Estimates for ideal, clean interfaces

compound; functional; remark; work of separation [J/m²]
orthorhombic LaScO3(100)/half-Heusler YPtSb(110) junction; ML-predicted r²SCAN+rVV10; -; 1.12
rock-salt NdSb(100)/bcc Mo(110) junction; ML-predicted r²SCAN+rVV10; -; 2.44
cubic Yb(110)/pyrochlore Lu2Sn2O7(110) junction; ML-predicted r²SCAN+rVV10; this method failed a lab check: work of separation; 3.49
CoAl(110) on CuAl2-type Ta2Si(112); ML-predicted r²SCAN+rVV10; this method has passed no lab check, and failed one on pairs that react; 3.78